Machine-learning estimates, not calculations

compound & space group & case & functional & result \\
\hline
zinc-blende InP & F-43m & Hf on In's site next to interstitial In & ML-HSE06 & binding energy (positive if they attract) (Hf_In(+1) + In_i(+1) + e⁻ → Hf_In–In_i(+1)) 0.04 eV \\
theta-aluminum(III) oxide & - & vacancy-Cr pair (V$_{Al}$–Cr$_{i}$) & surrogate HSE06 & binding energy (positive if they attract) (v_Al(0) + Cr_i(+3) → v_Al–Cr_i(+3)) 3.64 eV \\
carbon & Fd$\bar{3}$m & As-O pair (As$_{C}$–O$_{i}$) & ML-estimated HSE06 & binding energy (positive if they attract) (As_C(+1) + O_i(0) → As_C–O_i(+1)) -0.16 eV \\
alpha-quartz germanium(IV) oxide & - & As-Nb pair (As$_{Ge}$–Nb$_{Ge}$) & surrogate HSE06 & binding energy (positive if they attract) (between neutral defects) 2.39 eV \\
hexagonal gallium mononitride & - & vacancy-C pair (V$_{Ga}$–C$_{i}$) & estimated HSE06 & binding energy (positive if they attract) (v_Ga(0) + C_i(+2) → v_Ga–C_i(+2)) 4.35 eV \\
monoclinic HfO2 & P21/c & Ca on Hf's site next to Re on Hf's site & ML-HSE06 & binding energy (positive if they attract) (between neutral defects) 4.97 eV \\
zincblende SiGe & F$\bar{4}$3m & vacancy-Ge pair (V$_{Si}$–Ge$_{i}$), long-range-ordered alloy & surrogate HSE06 & binding energy (positive if they attract) (between neutral defects) 3.1 eV \\
bixbyite diindium trioxide & - & Ca-Sn pair (Ca$_{In}$–Sn$_{In}$) & ML-predicted HSE06 & binding energy (positive if they attract) (Ca_In(-1) + Sn_In(+1) → Ca_In–Sn_In(0)) 0.47 eV \\
zincblende aluminium arsenide & F$\bar{4}$3m & vacancy-Cr pair (V$_{As}$–Cr$_{i}$) & estimated HSE06 & binding energy (positive if they attract) (Fermi level at mid-gap) 1.41 eV \\
c-elemental silicon & - & N-W pair (N$_{Si}$–W$_{Si}$) & ML-estimated HSE06 & binding energy (positive if they attract) (N_Si(0) + W_Si(0) → N_Si–W_Si(0)) 2.04 eV \\
zircon (ZrSiO$_4$) & - & Ti-Cr pair (Ti$_{Zr}$–Cr$_{i}$) & ML-estimated HSE06 & binding energy (positive if they attract) (Ti_Zr(0) + Cr_i(+2) → Ti_Zr–Cr_i(+2)) 0.58 eV \\
beta-trisilicon tetranitride & - & Y-Y pair (Y$_{Si}$–Y$_{Si}$) & estimated HSE06 & binding energy (positive if they attract) (Y_Si(0) + Y_Si(+1) → Y_Si–Y_Si(+1)) 0.65 eV \\